Surrogate-model predictions

estimated HSE06 predicts that Cl_{C}–Sc_{Si} in 4H-CSi (space group P6_3mc) has a binding energy (positive if they attract) (Cl_C(+2) + Sc_Si(-1) → Cl_C–Sc_Si(+1)) of 1.81 eV.